Values estimated by a neural network for real and hypothetical materials

When monoclinic Ge2OF2 (space group C2/m) is calculated with ML-r2SCAN and r2SCAN+rVV10, the ε(0) is 13.

We ran ML-r2SCAN+U on a (010)-oriented surface of monoclinic Ca2TmWO6 (space group P2_1/c) (from the bulk band edges) (remark: 4f levels left out) and found that its ionization potential (IP) is 4.0 eV.

When a (121)-oriented surface of orthorhombic Sc5As4S (space group Immm) is calculated with ML-r2SCAN+rVV10, the surface energy is 0.9 J/m2.

When Hf4BN3 (space group Pm-3m) is calculated with ML-DFT (r2SCAN), the predicted band gap is 0.0 eV.

When monoclinic Na2Cu(ZrO3)2 (space group P2_1/c) is calculated with ML-r2SCAN+rVV10, the formation energy per atom is -2.7 eV/atom.

We ran ML-r2SCAN+rVV10 on a (110)-oriented surface of orthorhombic GaBi4Sb5 (space group Imm2) and found that its surface energy is 0.4 J/m2.

When orthorhombic Ba5LiMgGaSb9 (space group Pmm2) is calculated with ML-r2SCAN+rVV10, the modulus of rigidity is 20 GPa.

We ran ML-DFT (r2SCAN) on tetragonal LaNiRhSnSb (space group P4/nmm) and found that its formation energy per atom is -0.8 eV/atom.